Note: every value here is a machine-learned estimate of the named method's result; none was calculated or measured. Some random noise has been added.

Property: cumulative binding energy; system: the vacancy-dopant cluster Zn2PV in diamond cubic Si (Fd-3m) (remark: all defects neutral); surrogate HSE06 value: 5.2 eV.
The Eb (energy cost of separating the pair) for neutral pair from neutral constituents that surrogate HSE06 assigns to a substitutional F dopant adjacent to a substitutional Au dopant (F_Ge–Au_Ge) in diamond-cubic germanium (Fd-3m, No. 227) is 1.19 eV.
Question: For a vacancy with two Sn and two Zn on neighbouring lattice sites in germanium, what is the total binding energy (neutral cluster relative to all its separate neutral parts, positive if bound) in surrogate HSE06? Answer: 3.14 eV.
What does surrogate HSE06 give for the pairing energy (neutral pair from neutral constituents, > 0 is attractive) of Ag on Si's site next to interstitial Ru in diamond cubic Si (Fd-3m)? about 1.9 eV.
Question: For a vacancy with one As on neighbouring lattice sites in diamond-cubic Ge after capturing an extra Fe atom between lattice sites, what is the capture energy (drop in energy on adding one neutral interstitial to the neutral cluster) in surrogate HSE06? Answer: 3.4 eV.
We report the surrogate HSE06 complex binding energy (isolated defects minus complex) for neutral defects for a Cᵢ-Nᵢ pair in zinc-blende Si₀.₅Ge₀.₅ (F4̄3m, long-range-ordered alloy) as about 1.8 eV.
Note that the surrogate HSE06 stepwise interstitial binding energy for α-Ge containing a single Nb interstitial attached to a monovacancy with one Al substituted in its first shell (remark: all defects neutral) is 2.2 eV.
The surrogate HSE06 interstitial trapping energy for the S2V cluster in diamond-cubic Ge (Fd-3m) after capturing an extra Ru atom between lattice sites (remark: all defects neutral) is 2.56 eV.
